Rough figures, taken from calculations and perturbed at random.

Going by approximate HSE, the binding energy for neutral pair from neutral constituents (energy cost of separating the pair) for the Mg_Al–Mg_Al center in α-Al2O3 should be about 0.59 eV.
The approximate r²SCAN functional places the upper bound on the 3D migration barrier for H hopping between interstitial positions in bulk 2H-WS2 (charge state +1) at about 1.65 eV.
The binding energy for neutral pair from neutral constituents (energy cost of separating the pair) that approximate HSE assigns to the H_i–O_P center in GaP is about 2.76 eV.
With exchange and correlation described by approximate HSE, the segregation energy from bulk Si0.75Ge0.25 for zinc substituted for germanium or silicon at the interface of Si0.75Ge0.25 grown on Si(001) (1.69×10¹⁴ per cm²) (remark: the alloy is an ordered stand-in) is 0.0 eV.
Within approximate r²SCAN, the lowest calculated energy vs. the NN pair (charge -2, separation 4.36 Å) for the Sc_Hf–N_O center in baddeleyite-type HfO2 comes to 0.0 eV.
We consider the H_i–C_O center in monoclinic HfO2, for which the approximate r²SCAN metastable (2+/+) charge transition level above the VBM is 1.70 eV.
The approximate PBE0 data give the binding energy for F_O^{+} + Mg_Ga^{0} ⇌ (F_O-Mg_Ga)^{+} (energy cost of separating the pair) for the Mg_Ga–F_O center in monoclinic Ga2O3 as about 0.6 eV.
The approximate r²SCAN value of the energy barrier for three-dimensional migration for F hopping between interstitial positions in zinc-blende BAs (charge state -1) is 0.78 eV.
According to approximate r²SCAN, the E_f^vac for the Ta–vacancy pair moving on the Mo sublattice in Mo equals 3.23 eV.
For the Ev(β-Al1.25Ga0.75O3) - Ev(β-Al0.75In0.25GaO3) of β-Al1.25Ga0.75O3/β-Al0.75In0.25GaO3 on β-Al1.25Ga0.75O3(010) (remark: this method failed a lab check: barrier for holes), approximate dielectric-dependent hybrid + spin-orbit coupling yields about -0.22 eV.
Within approximate r2SCAN+rVV10 with HSE06 band edges, the Ec(Bi2O3) - Ec(AlN) for AlN(11-20) covered by Bi2O3(010) comes to about -2.6 eV.
